Formula	Theory	Remark	Result
amorphous Al38Mo38In12Ta12 oxide	ML-r2SCAN+rVV10	a learned potential made the glass	ΔEf -2.65 eV/atom
amorphous Zn66Ge22Si6Ga6 oxide	ML-DFT-r2SCAN	a learned potential made the glass	static relative permittivity 11.0